Estimates, from a fitted model

# ML-estimated elastic constant C44 [gigapascals]; ML-estimated volume per atom V₀ [Å³ per atom]
Cs₂NaBiBr₆: 8.2, 37
Sn₀.₉₈In₀.₀₂Se₂: 10.2, 26
La₃CaBr₁₁: 12.0, 31
F₂: 1.66, 15.2
ErMn₂B₂C: 98, 10.8
Al₂Si: 30.3, 18.1
tetragonal W₂Ge (space group I4/mcm): 103, 15.0
La₂₁Co₈Sb₇N₁₂: 38.8, 22
Rb₂CuO₂: 10.3, 21
Cu₀.₉₉Au₀.₀₁: 76, 11.8
CaVSn: 41.1, 24
BGaV: 130, 11.4
Cu₃Si: 63, 11.9
ScGaH6: 21.0, 8.9
Cu₂.₆₅₄₃Li₀.₂₉₄₉Al₀.₉₀₈₈Ni₀.₁₄₂: 68, 12.5
MoTiV: 51, 15.5
Bi₃Cl₂₄Li₃Rb₆Tl₂: 8.0, 29
BaZr₀.₇Fe₀.₃O₃: 85, 14.2
BaCd5 (space group P6/mmm): 24.6, 26
CuSbF7: 15.1, 14.3
Li₃MoClS₄: 10.9, 21
Ti₀.₈₂Ta₀.₀₈O₀.₀₂Al₁.₀₈: 102, 16.1
Zn₀.₆₆₆Ba₀.₀₇₄Fe₀.₁₈Mg₀.₀₈Al₁.₉₉O₄: 122, 9.8
SrMg(CO₃)₂: 33.7, 11.3
Tl₃AsS₀.₁Se₂.₉: 7.2, 29
cubic Ta₀.₀₆V₀.₉₄N (space group Fm3̄m): 134, 9.1
Sc₃VO₆: 75, 11.3
Cr₀.₅₆Ni₅.₄₄: 139, 11.0
MnZrO₃: 69, 12.0
V3C: 91, 11.2
Sc₈N: 40.1, 22
Ga0.3Ag0.7 (space group Fm-3m): 28.7, 16.7